A fitted model's guesses for known or invented materials (not calculations)

Task: estimate the ML-HSE06 hybrid DFT result for Sr2La3PaN6 (C2/m).
Answer: estimated band gap 1.44 eV

Task: estimate the ML-HSE06 hybrid DFT result for Gd5VCrO12 (P-1).
Answer: estimated band gap 2.33 eV

Q: What does ML-HSE06 hybrid DFT give for KNb6S8 (P-3)?
A: The estimated band gap is 0.00 eV.

Q: What does ML-DD-RSH-CAM with spin-orbit coupling give for Ra6La2Ga4O15 (Cc)?
A: The estimated band gap is 6.21 eV.

Task: estimate the ML-HSE06 hybrid DFT result for CdAs2O6 (cadmium metaarsenate) (P-31m).
Answer: estimated band gap 4.19 eV

Task: estimate the ML-HSE06 hybrid DFT result for C8H22V8NiO10 (P-1).
Answer: estimated band gap 2.00 eV

Q: What does ML-HSE06 hybrid DFT give for TaGa2SiGeSbO12 (P3m1)?
A: The estimated band gap is 4.22 eV.

Task: estimate the ML-HSE06 hybrid DFT result for Co4As4S7O7 (P21/m).
Answer: estimated band gap 2.89 eV

Task: estimate the ML-HSE06 hybrid DFT result for Hf24ZrGe7O64 (P-42m).
Answer: estimated band gap 6.26 eV

Task: estimate the ML-HSE06 hybrid DFT result for Ag2Sr3Zr4O11F2 (I4/mmm).
Answer: estimated band gap 3.52 eV

Task: estimate the ML-HSE06 hybrid DFT result for Li3Zn4VS8 (P-4).
Answer: estimated band gap 1.66 eV

Task: estimate the ML-HSE06 hybrid DFT result for NaCo5O8 (Cm).
Answer: estimated band gap 3.03 eV

Task: estimate the ML-HSE06 hybrid DFT result for K3TaTe4 (I-43m).
Answer: estimated band gap 1.84 eV

Q: What does ML-HSE06 hybrid DFT give for Sr4Al8Re5Ge2Pd12Pt2 (C2/m)?
A: The estimated band gap is 0.00 eV.

Q: What does ML-HSE06 hybrid DFT give for KAgC2 (P4/mmm)?
A: The estimated band gap is 3.23 eV.

Task: estimate the ML-QSGW result for Pb2Sn3O8 (C2/m).
Answer: estimated band gap 4.30 eV

Task: estimate the ML-HSE06 hybrid DFT result for Ba6Y2Ga4O15 (P2/c).
Answer: estimated band gap 5.33 eV

Q: What does ML-HSE06 hybrid DFT give for Li2Ca7Zn12P12Se2 (P3m1)?
A: The estimated band gap is 1.44 eV.

Q: What does ML-HSE06 hybrid DFT give for Rb5AgRh4Br18 (P3m1)?
A: The estimated band gap is 2.15 eV.

Q: What does an ML model of an optimally tuned hybrid with spin-orbit coupling give for HfLiZn (F-43m)?
A: The estimated band gap is 0.31 eV.

Task: estimate the ML-HSE06 hybrid DFT result for FrBi5S8 (Cm).
Answer: estimated band gap 1.65 eV

Task: estimate the ML-HSE06 hybrid DFT result for C34H20F2O8 (P-1).
Answer: estimated band gap 2.82 eV

Task: estimate the ML-HSE06 hybrid DFT result for Li2HgSe2 (Pbam).
Answer: estimated band gap 2.56 eV

Task: estimate the ML-HSE06 hybrid DFT result for Sc4FeTe8 (Immm).
Answer: estimated band gap 0.00 eV

Q: What does ML-HSE06 hybrid DFT give for GdSnAsO6 (P312)?
A: The estimated band gap is 5.09 eV.

Q: What does ML-HSE06 hybrid DFT give for Ca2Pd4Ge3Sb (P-4m2)?
A: The estimated band gap is 0.00 eV.

Task: estimate the ML-HSE06 hybrid DFT result for BeHCl (Pa-3).
Answer: estimated band gap 6.86 eV

Q: What does ML-HSE06 hybrid DFT give for Ba2Sn4Ge3Se10 (C2)?
A: The estimated band gap is 1.29 eV.

Task: estimate the ML-HSE06 hybrid DFT result for Sb2C3O8 (P4332).
Answer: estimated band gap 5.22 eV

Task: estimate the ML-HSE06 hybrid DFT result for GdAgSbPd4 (P3m1).
Answer: estimated band gap 0.00 eV

Task: estimate the ML-HSE06 hybrid DFT result for Sc7Se6S (R-3).
Answer: estimated band gap 0.00 eV

Q: What does ML-HSE06 hybrid DFT give for MgSiO3 (Cmcm)?
A: The estimated band gap is 7.06 eV.